# Neural-network predictions

Calculations on the InN(10-10)/Ta2O5(100) heterojunction with ML-r2SCAN+rVV10 with HSE06 band edges yield a valence-band offset (film minus the substrate) of 2.03 eV. With ML-r2SCAN+rVV10 with HSE06 band edges, we obtain for R-3m B6O(10-11) on Pa-3 RuS2(100) a valence-band offset (film minus the substrate) of 0.36 eV. With ML-r2SCAN+rVV10 with HSE06 band edges, we obtain for P-3m1 Ba5Nb4O15(0001) on P63/mmc TlInS2(0001) a valence-band offset (film minus the substrate) of -2.44 eV. With ML-r2SCAN+rVV10 with HSE06 band edges, we obtain for the MnF2(110)/Si(100) heterojunction a valence-band offset (film minus the substrate) of -2.40 eV. With ML-r2SCAN+rVV10 with HSE06 band edges, we obtain for the Al6Ge5(10-11)/BaO(100) heterojunction, coincidence cell 2 a valence-band offset (film minus the substrate) of 2.66 eV. With ML-r2SCAN+rVV10 with HSE06 band edges, we obtain for the ZrS2(0001)/cubic ZnS(110) heterojunction a valence-band offset (film minus the substrate) of -0.29 eV. Calculations on the K2PaF7(11-1)/GaTe(20-1) heterojunction with ML-r2SCAN+rVV10 with HSE06 band edges yield a valence-band offset (film minus the substrate) of -4.72 eV. With ML-r2SCAN+rVV10 with HSE06 band edges, we obtain for the RbLaSe2(0001)/tetragonal GeO2(100) heterojunction a valence-band offset (film minus the substrate) of 3.76 eV. With ML-r2SCAN+rVV10 with HSE06 band edges, we obtain for the CaCN2(11-20)/InSb(110) heterojunction a valence-band offset (film minus the substrate) of -1.84 eV. With ML-r2SCAN+rVV10 with HSE06 band edges, we obtain for the TaBO4(110)/Ge(110) heterojunction a valence-band offset (film minus the substrate) of -4.15 eV. Calculations on I-42d ZnGeAs2(110) on P42/mnm SnO2(100) with ML-r2SCAN+rVV10 with HSE06 band edges yield a valence-band offset (film minus the substrate) of 3.15 eV. Calculations on the Ga2AsP(001) [zincblende (100)]/Si(111) heterojunction, coincidence cell 2 with ML-r2SCAN+rVV10 with HSE06 band edges yield a valence-band offset (film minus the substrate) of -0.11 eV. With ML-r2SCAN+rVV10 with HSE06 band edges, we obtain for the InGaO3(10-12)/Ta2O5(110) heterojunction a valence-band offset (film minus the substrate) of -0.65 eV. Calculations on Fm-3m Na2S(111) on P63/mmc SrIn2P2(0001), fit 2 with ML-r2SCAN+rVV10 with HSE06 band edges yield a valence-band offset (film minus the substrate) of -2.43 eV. Calculations on P-3m1 SrMg2Sb2(0001) on C2/m AlWO4(20-1) with ML-r2SCAN+rVV10 with HSE06 band edges yield a valence-band offset (film minus the substrate) of 2.06 eV. Calculations on the MoO3(100)/CaNb2O6(010) heterojunction with ML-r2SCAN+rVV10 with HSE06 band edges yield a valence-band offset (film minus the substrate) of -1.27 eV. Calculations on the AlSb(110)/NdPdBi(100) heterojunction with ML-r2SCAN+rVV10 with HSE06 band edges (remark: 4f levels left out) yield a valence-band offset (film minus the substrate) of -0.88 eV. Calculations on the InSe(0001) (P-6m2)/RbTbS2(10-14) heterojunction with ML-r2SCAN+rVV10 with HSE06 band edges (remark: 4f levels left out) yield a valence-band offset (film minus the substrate) of -0.30 eV. With ML-r2SCAN+rVV10 with HSE06 band edges, we obtain for the NaCl(100)/Sr4As2O(001) heterojunction a valence-band offset (film minus the substrate) of -4.02 eV. Calculations on the HfSiO4(101)/AlP(100) heterojunction, coincidence cell 4 with ML-r2SCAN+rVV10 with HSE06 band edges yield a valence-band offset (film minus the substrate) of -3.36 eV. Calculations on the La2Si2O7(011)/hexagonal MoTe2(0001) heterojunction with ML-r2SCAN+rVV10 with HSE06 band edges yield a valence-band offset (film minus the substrate) of -0.86 eV. Calculations on the Na2HgO2(001)/CuPN2(100) heterojunction, coincidence cell 2 with ML-r2SCAN+rVV10 with HSE06 band edges yield a valence-band offset (film minus the substrate) of -0.42 eV. With ML-r2SCAN+rVV10 with HSE06 band edges, we obtain for the SrHfO3(010)/MgCN2(01-12) heterojunction a valence-band offset (film minus the substrate) of -0.79 eV. Calculations on the rhombohedral Ga2O3(10-11)/Tm2O3(110) heterojunction with ML-r2SCAN+rVV10 with HSE06 band edges (remark: 4f levels left out) yield a valence-band offset (film minus the substrate) of -0.58 eV.